{"compound": "Ge42Te44Se14 glass", "method": "ML-r2SCAN+rVV10", "remark": "a learned potential made the glass", "formation energy [eV/atom]": 0.01}
{"compound": "Ca5Pd2Pt6SrTl", "space_group": "#65", "method": "ML-r2SCAN meta-GGA", "plasma frequency [eV]": 3.25}
{"compound": "Sc3Bi2Ru5W", "space_group": "Imm2", "method": "ML-DFT (PBEsol)", "resistivity at 300 K [μΩ cm]": 48}
{"compound": "GeInS", "space_group": "#156", "method": "ML-DD-r2SCANH with spin-orbit coupling", "estimated band gap [eV]": 1.04}
{"compound": "hexagonal TaB2(0001)/orthorhombic Na3NpO6H2(010) stack", "method": "ML-r2SCAN+rVV10 with HSE06 band edges", "remark": "this method failed a lab check", "electron barrier [eV]": 0.87}
{"compound": "Ni6MgZn", "space_group": "P-6m2", "method": "ML-r2SCAN meta-GGA", "bulk modulus [GPa]": 171}
{"compound": "La5Si3 on a GaN(000-1) substrate", "method": "ML-r2SCAN with HSE06 band edges", "remark": "this method failed a lab check", "electron barrier [eV]": 0.96}
{"compound": "β-Al0.75In0.5Ga0.75O3/β-AlGaO3 heterostructure, strained to β-Al0.5In0.25Ga1.25O3 (010)", "method": "an ML model of a dielectric-dependent hybrid+SOC", "remark": "this method failed a lab check", "hole barrier from the first layer into the second [eV]": 0.05}
{"compound": "amorphous Sn42Zn29Ni16Al13 oxide", "method": "ML-r2SCAN+rVV10", "remark": "a learned potential made the glass", "formation energy [eV/atom]": -1.88}
{"compound": "HfNa2O12U3", "space_group": "#166", "method": "ML-r2SCAN meta-GGA", "formation energy [eV per atom]": -3.16}
{"compound": "Al4O5S5Zr2", "space_group": "#5", "method": "ML-r2SCAN meta-GGA", "formation energy [eV per atom]": -2.41}
{"compound": "Y4Te3S", "space_group": "Cmmm", "system": "(111) surface", "method": "ML-r2SCAN+rVV10", "work function [eV]": 3.05}
{"compound": "CdCo2Ni3", "space_group": "#12", "method": "ML-r2SCAN meta-GGA", "estimated band gap [eV]": 0.00}
{"compound": "Br3Fr2O2Rb5", "space_group": "#139", "method": "ML-r2SCAN+rVV10", "mean electron effective mass [electron masses]": 0.37}
{"compound": "Ge43Sn25Te32 glass", "method": "ML-r2SCAN+rVV10", "remark": "a learned potential made the glass", "formation energy [eV/atom]": 0.05}
{"compound": "amorphous Y59Si41 oxynitride with 12% N", "method": "ML-r2SCAN meta-GGA", "remark": "a learned potential made the glass", "formation energy [eV/atom]": -3.22}